Estimated by a model fitted to DFT

crystal & theory & remark & work of separation [J/m²] \\
\hline
hexagonal BeO (101̄0) on an orthorhombic KAuO₂ (010) substrate & estimated r²SCAN+rVV10 & - & 0.26 \\
Pnma MoGe2(001) on I4/mmm In(001) & estimated r²SCAN+rVV10 & - & 2.34 \\
tetragonal Fe₂B (101) on an orthorhombic Ti₉Se₂ (010) substrate & estimated r²SCAN+rVV10 & - & 3.2 \\
hexagonal NbSi₂ (0001) on a bcc Ta (110) substrate & estimated r²SCAN+rVV10 & - & 5.05 \\
orthorhombic Sb₂S₃ (100) on a monoclinic PbTi₃O₇ (100) substrate & estimated r²SCAN+rVV10 & - & 0.55 \\
monoclinic Lu₂WO₆ (101) on a rhombohedral B₆As (0001) substrate & estimated r²SCAN+rVV10 & - & 2.92 \\
η′-Cu₆Sn₅ (100) on a cubic ZrO₂ (110) substrate & estimated r²SCAN+rVV10 & this method failed a lab check: work of separation & 0.88 \\
monoclinic CoGe (100) on a trigonal HfSe₂ (0001) substrate & estimated r²SCAN+rVV10 & this method failed a lab check: work of separation & 0.56 \\
F-43m CdTe(110) on I-42d CuGaS2(110) & estimated r²SCAN+rVV10 & - & 0.24 \\
I4/mmm TaNi2(001) on Im-3m Nb(110) & estimated r²SCAN+rVV10 & - & 4.52 \\
Cmc21 MoP2(111) on Fdd2 Au2O3(100) & estimated r²SCAN+rVV10 & this method failed a lab check: work of separation & 2.68 \\
hexagonal WC (101̄1) on a δ-Ni₂Si (101) substrate & estimated r²SCAN+rVV10 & - & 4.51 \\
cubic Mo₃Ga (111) on a hexagonal Tm (101̄1) substrate & estimated r²SCAN+rVV10 & - & 3.69 \\
rhombohedral TlBiS₂ (0001) on an orthorhombic CaSO₄ (001) substrate & estimated r²SCAN+rVV10 & - & 0.23 \\
orthorhombic RbO (001) on a cubic Rb₂SnCl₆ (110) substrate & estimated r²SCAN+rVV10 & - & 0.27 \\
hexagonal SrAg₅ (0001) on an antiperovskite Ti₃AlN (111) substrate & estimated r²SCAN+rVV10 & - & 2.61 \\